## amorphous As30Si70
ML-r²SCAN results
remark: a learned potential made the glass
static dielectric constant: 14

## Sc$_{2}$Pd$_{4}$CuCa (No. 166)
ML-r²SCAN results
shear modulus: 24 GPa